These calculated values have been blurred a little, so none is exact.

Q: What is the approximate r²SCAN+rVV10 with HSE06 band edges valence offset (film less substrate) for the FeAs2(101)/AgLaOS(001) interface? A: about -0.39 eV.
Turning to P6/mmm TaB2(0001) on P4/mmm MnPd(110), the approximate r²SCAN+rVV10 work of separation amounts to 4.51 J/m².
The work of separation for the GaP(110)/LiB3O5(100) interface, according to approximate r²SCAN+rVV10, is 0.7 J/m².
Next is substitutional Al on the Ge site at the GaAs/Ge(110) interface (1.46×10¹⁴ per cm²), where approximate DFT-HSE06 puts the energy relative to the main interface site (in place of Ge, in the first atomic layer of Ge) at about 0.02 eV.
The approximate DFT-HSE06 data give the binding energy (positive if they attract) (between neutral defects) for a Si_Al-Be_Al pair in wurtzite aluminum nitride (P6_3mc) as 5.23 eV.
In this work, the metastable transition level below conduction band (+5/+4) for a N_O-Ge_La pair in A-type lanthana (remark: Ge_La–N_O(+5) may not be converged) at the approximate DFT-HSE06 level is 3.7 eV.
The approximate DFT-HSE06 value of the metastable transition level below conduction band (0/-1) for a Ge_Zr-F_O pair in monoclinic zirconium dioxide is about 1.56 eV.
If you need the segregation energy from the bulk for sample 2 of Si0.5Ge0.5 contacted by amorphous Ti0.50(Si,Ge)0.50 with the Si atom at site 1 of plane 4 (adjacent to 1 Ge and 3 Si) replaced by B, approximate r²SCAN (VASP, relaxed) gives -0.56 eV.
Approximate r²SCAN+rVV10 with HSE06 band edges puts the hole barrier from the lower sheet into the upper for a CH/PdSe2 van der Waals heterostructure (remark: this method failed a lab check: barrier for holes) at -0.7 eV.
The approximate r²SCAN (Ansatz, relaxing) functional places the segregation energy per defect for a (11-22) GB in Ru with S substituting for Ru at the site of small Voronoi volume at -0.74 eV.
Next is a Ga_Al-F_O pair in alpha-aluminum oxide (R-3c), where approximate DFT-HSE06 puts the binding energy (positive if they attract) (between neutral defects) at 1.39 eV.
Going by approximate r²SCAN+rVV10 with HSE06 band edges, the hole barrier from the lower sheet into the upper for WSe2 on PbBi2Te4 (remark: this method failed a lab check: barrier for holes) should be about -0.7 eV.
Within approximate HSE06+SOC, the hole barrier from the first layer into the second for the interface of In0.0625Al0.4375Ga0.5As with Al0.5625Ga0.4375As0.75P0.25, coherently strained to (001)-oriented GaAs comes to about 0.15 eV.
With the approximate DFT-r2SCAN functional, the segregation energy (from the interior of Si) for Cu as an interstitial at the interface of Si on Si0.75Ge0.25(001) (0.83×10¹⁴ per cm²) (remark: the alloy is an ordered stand-in) works out to 0.02 eV.
For the shift of the electron barrier for a-Ti0.50Si0.50/Si (contact sample 7, dopant: Sb_Si, plane 4, site 3, NN: 4 Si), the approximate r²SCAN (VASP, relaxed, k points: 4, spin orbit: False) value is -0.54 eV.
Density functional theory with approximate r²SCAN with HSE06 band edges puts the electron barrier for a Ti2AlC contact to SiGe(110) (remark: this method failed its lab check) at 0.45 eV.
System: a Sr_Hf-La_Hf pair in monoclinic ordered Hf0.5Zr0.5O2 (Pc, an ordered alloy) (remark: the host may rearrange around La_Hf–Sr_Hf(+1)); functional: approximate DFT-r2SCAN; transition level above valence band (+1/0): 0.50 eV.
We report the approximate DFT-HSE06 binding energy (positive if they attract) (between neutral defects) for N on O's site next to interstitial H in alpha-SnO (P4/nmm) as about 1.2 eV.
